Surrogate-model predictions

Crystal & Functional & Remark & Work of separation W_sep [J/m^2] \\
\hline
Immm V3B4(001) on I41md NbP(101) & ML-estimated r2SCAN+rVV10 & - & 4.1 \\
cubic BaNbO₃(100)/tetragonal LaOCl(001) interface & ML-estimated r2SCAN+rVV10 & this method failed a lab check: work of separation & 1 \\
hexagonal SrCuAs(112̄0)/tetragonal LaOF(101) interface & ML-estimated r2SCAN+rVV10 & - & 0.9 \\
cubic HfB₁₂(110)/cubic RbI(110) interface & ML-estimated r2SCAN+rVV10 & this method failed a lab check: work of separation & 0.9 \\
Pm-3m ScPt3(111) on R3m MoS2(0001) & ML-estimated r2SCAN+rVV10 & this method failed a lab check: work of separation & 1.3 \\
monoclinic ZrS₃(001)/cubic Rb₂PbCl₆(110) interface & ML-estimated r2SCAN+rVV10 & - & 0.2 \\
trigonal Sc₂C(0001)/cubic PbF₂(111) interface & ML-estimated r2SCAN+rVV10 & this method failed a lab check: work of separation & 3 \\
tetragonal TiGa₃(001)/hexagonal NbB₂(0001) interface & ML-estimated r2SCAN+rVV10 & - & 4.6 \\
rhombohedral LiRhO₂(0001)/rhombohedral double perovskite Ba₂BiSbO₆(101̄1) interface & ML-estimated r2SCAN+rVV10 & - & 1.5 \\
cubic TbHg(111)/hexagonal Pt₂Si₃(0001) interface & ML-estimated r2SCAN+rVV10 & - & 2.9 \\
hexagonal SrAg₅(0001)/TaN(101̄0) (P6̄m2) interface & ML-estimated r2SCAN+rVV10 & - & 1.8 \\
Pnma Ni2Ge(100) on P63mc CdSe(11-20) & ML-estimated r2SCAN+rVV10 & this method failed a lab check: work of separation & 1.1 \\
fluorite-type DyH₂(110)/hexagonal ZnO(112̄0) interface & ML-estimated r2SCAN+rVV10 & this method failed a lab check: work of separation & 1.9 \\
hexagonal TaB₂(101̄2)/orthorhombic YSi(001) interface & ML-estimated r2SCAN+rVV10 & - & 2.5 \\
trigonal B₂O₃(011̄1)/hexagonal BN(0001) interface & ML-estimated r2SCAN+rVV10 & - & 0.3 \\
cubic YSb(100)/tetragonal InBi(001) interface & ML-estimated r2SCAN+rVV10 & - & 0.5 \\
hexagonal Sc₅Si₃(0001)/full-Heusler Co₂FeAl(111) interface & ML-estimated r2SCAN+rVV10 & - & 3.9 \\
Fm-3m Cu(110) on I-42d AgInSe2(110) & ML-estimated r2SCAN+rVV10 & this method failed a lab check: work of separation & 1.6 \\
cubic CrN(100)/tetragonal InGaSb₂(100) [zincblende (110)] interface & ML-estimated r2SCAN+rVV10 & - & 0.7 \\
cubic YPt₃(110)/rhombohedral Al₂O₃(0001) interface & ML-estimated r2SCAN+rVV10 & this method failed a lab check: work of separation & 2.3 \\
tetragonal PbTiO₃(100)/cubic PbSe(110) interface & ML-estimated r2SCAN+rVV10 & - & 0.6 \\
In(101)/diamond-type C(001) interface & ML-estimated r2SCAN+rVV10 & this method failed its lab check & 1.6 \\
P6/mmm ThNi2(10-10) on P-3m1 SrMg2Sb2(0001) & ML-estimated r2SCAN+rVV10 & this method failed a lab check: work of separation & 2.1 \\
tetragonal CoSn₂(101)/cubic TaN(100) interface & ML-estimated r2SCAN+rVV10 & - & 1.7 \\
anti-ThCr2Si2-type Gd₂BiO₂(001)/orthorhombic perovskite YScO₃(100) interface & ML-estimated r2SCAN+rVV10 & this method failed a lab check: work of separation & 1.9 \\
P4/mmm CoPt(100) on P21/c Pd7Se2(001) & ML-estimated r2SCAN+rVV10 & - & 3.3 \\
fcc Cu(100)/monoclinic SrAl₄O₇(110) interface & ML-estimated r2SCAN+rVV10 & this method failed a lab check: work of separation & 1.3 \\
cubic CaS(100)/monoclinic As₂Te₃(100) interface & ML-estimated r2SCAN+rVV10 & - & 0.3 \\
Pm-3m YbHg(111) on P63/mmc Ru2B3(10-11) & ML-estimated r2SCAN+rVV10 & - & 2.6 \\
cubic KBr(100)/tetragonal SnO₂(100) interface & ML-estimated r2SCAN+rVV10 & - & 0.4 \\
A15 Cr₃Si(110)/cubic TbHg(110) interface & ML-estimated r2SCAN+rVV10 & - & 3.5 \\
delafossite PtCoO₂(112̄0)/rhombohedral MgCN₂(011̄2) interface & ML-estimated r2SCAN+rVV10 & this method failed a lab check: work of separation & 1.2 \\